Machine-learning estimates, not calculations

| Compound | Symmetry | Case | Theory | Energy released by the reaction Be_Hf(-2) + Ta_Hf(-4) → Be_Hf–Ta_Hf(-6) [eV] |
|---|---|---|---|---|
| HfO2 | Pca21 | Ta_Hf substitutional defect adjacent to the Be_Hf substitutional defect | ML-HSE06 | -0.77 |